# Output of a DFT surrogate for real and hypothetical materials (not simulated directly)

Calculations on CdMnTe2O8 (Cmmm, orthorhombic) with ML-r2SCAN+U yield a second-order elastic constant C33 of 355 GPa.

With ML-r²SCAN, we obtain for Ni6ZnAs4 (P-6m2) a second-order elastic constant C33 of 212 GPa.